Estimated by a model fitted to DFT

According to ML-estimated HSE06 hybrid DFT, Ge on Si's site next to interstitial Li in alpha-quartz SiO2 in P3221 (remark: shallow levels aren't counted) has a (-/+) transition level above the valence band of 5.45 eV.
According to estimated HSE06 hybrid DFT, chlorine substituting for carbon adjacent to scandium substituting for silicon in 4H-SiC (remark: shallow levels aren't counted) has a (-/0) acceptor level above the valence band of 2.84 eV.
According to ML-predicted HSE06 hybrid DFT, iron substituting for titanium adjacent to indium substituting for titanium in tetragonal SrTiO3 in I4/mcm (remark: shallow levels aren't counted) has a (3-/2-) triple acceptor level above the valence band of 3.22 eV.
According to estimated HSE06 hybrid DFT, tellurium substituting for oxygen adjacent to interstitial nitrogen in alpha-SnO in P4/nmm (remark: shallow levels aren't counted) has a (-/+) transition level above the valence band of 0.38 eV.